Estimates for ideal, clean interfaces

Within ML-r2SCAN+rVV10, BaWO4(101) with a Pt(001) overlayer (remark: this method failed a lab check: a work of adhesion's change between two substrates) is found to have an ideal work of separation (W_sep) of 0.7 J m⁻².

I4/mcm Zr2Si(101) on Cmcm TiSi2(001) was studied in ML-r2SCAN+rVV10, where its separation work equals 3 J m⁻².

R-3m KHoS2(10-14) on P-4m2 InGaSb2(112) [zincblende (110)] was studied in ML-r2SCAN+rVV10, where its separation work equals 0.5 J m⁻².

Within ML-r2SCAN+rVV10, orthorhombic Ag2O3(110) with a cubic ZnS(110) overlayer is found to have a separation work of 1.6 J m⁻².

Within ML-r2SCAN+rVV10, cubic HfN(100) with a cubic RuAl(110) overlayer is found to have a separation work of 3.2 J m⁻².

tetragonal WO3(001) with a cubic HoTl(100) overlayer was studied in ML-r2SCAN+rVV10 (remark: this method failed a lab check: work of separation), where its separation work equals 3.9 J m⁻².

P63/mmc Pm(0001) on P-3m1 Mg3Nb6O11(10-10) was studied in ML-r2SCAN+rVV10 (remark: this method failed a lab check: work of separation), where its separation work equals 2.6 J m⁻².

tetragonal ScVO4(100) with a hexagonal Hf2S(0001) overlayer was studied in ML-r2SCAN+rVV10 (remark: this method failed a lab check: work of separation), where its separation work equals 3.1 J m⁻².

Within ML-r2SCAN+rVV10, Au(111) on TaB(101) (CrB structure) (remark: this method has passed no lab check, and failed one on pairs that react) is found to have an ideal work of separation (W_sep) of 2.9 J m⁻².

trigonal SrMg2Sb2(0001) with a rhombohedral RbTmO2(10-11) overlayer was studied in ML-r2SCAN+rVV10, where its separation work equals 0.6 J m⁻².

Within ML-r2SCAN+rVV10, Cmcm ZrSi2(001) on P21/m HfTe3(001) is found to have a separation work of 0.8 J m⁻².

Within ML-r2SCAN+rVV10, rutile RuO2(110) with a rhombohedral LiPb(10-11) overlayer is found to have a separation work of 2.4 J m⁻².

Within ML-r2SCAN+rVV10, TiSi2(001) [Fddd] with a β′-TaRu(111) overlayer is found to have a separation work of 4.3 J m⁻².

tetragonal YB4(100) with a rhombohedral MoB2(10-11) overlayer was studied in ML-r2SCAN+rVV10, where its separation work equals 3.7 J m⁻².

tetragonal Tb2O2Te(103) with a fcc Co(100) overlayer was studied in ML-r2SCAN+rVV10 (remark: this method failed a lab check: work of separation), where its separation work equals 1.7 J m⁻².

tetragonal CuAu(001) with a tetragonal TaO2(100) overlayer was studied in ML-r2SCAN+rVV10, where its separation work equals 1.7 J m⁻².

cubic Ti2C(111) with a hcp Er(0001) overlayer was studied in ML-r2SCAN+rVV10, where its separation work equals 3.6 J m⁻².

Within ML-r2SCAN+rVV10, marcasite-type OsSb2(110) with a fluorite-type NiSi2(111) overlayer (remark: this method failed a lab check: work of separation) is found to have a separation work of 1.2 J m⁻².

Fm-3m YB12(110) on Pm-3m Cu3Au(110) was studied in ML-r2SCAN+rVV10, where its separation work equals 3.2 J m⁻².

Fm-3m Al(111) on Pn-3m Ag2O(100) was studied in ML-r2SCAN+rVV10 (remark: this method failed a lab check: work of separation), where its separation work equals 3 J m⁻².

Within ML-r2SCAN+rVV10, orthorhombic Ag2O3(010) with an orthorhombic Cu2GeTe3(010) overlayer (remark: this method failed a lab check: work of separation) is found to have a separation work of 3.1 J m⁻².

Within ML-r2SCAN+rVV10, hexagonal CuS(0001) with a fluorite-type NiSi2(110) overlayer is found to have a separation work of 1.5 J m⁻².

Within ML-r2SCAN+rVV10, orthorhombic Ti3B4(001) with a tetragonal Sn(100) overlayer is found to have a separation work of 2.8 J m⁻².

Within ML-r2SCAN+rVV10, I41md TaAs(103) on Pnma Cr3C2(001) is found to have a separation work of 3.2 J m⁻².

Within ML-r2SCAN+rVV10, cubic LaPt2(111) with a cubic SrHg(100) overlayer is found to have a separation work of 2 J m⁻².

tetragonal Bi2OS2(001) with an orthorhombic Bi2TeO6(010) overlayer was studied in ML-r2SCAN+rVV10, where its separation work equals 0.8 J m⁻².

chalcopyrite AgInTe2(110) with an AuCu3-type TmIn3(110) overlayer was studied in ML-r2SCAN+rVV10 (remark: this method failed a lab check: work of separation), where its separation work equals 1.3 J m⁻².

Mo-terminated Mo3Si(001) with a Ce(001) overlayer was studied in ML-r2SCAN+rVV10 (remark: this method has passed no lab check, and failed one on pairs that react), where its ideal work of separation (W_sep) equals 3.5 J m⁻².

Within ML-r2SCAN+rVV10, tetragonal W5Si3(101) with a CrB-type TaB(010) overlayer is found to have a separation work of 5.9 J m⁻².

Within ML-r2SCAN+rVV10, tetragonal LaOF(001) with a tetragonal MgH2(110) overlayer is found to have a separation work of 1.2 J m⁻².

Within ML-r2SCAN+rVV10, trigonal CaMg2Sb2(0001) with a bcc Mo(110) overlayer (remark: this method failed a lab check: work of separation) is found to have a separation work of 1.8 J m⁻².

Within ML-r2SCAN+rVV10, orthorhombic Ag3Sn(001) with a trigonal SiTe2(01-11) overlayer is found to have a separation work of 0.7 J m⁻².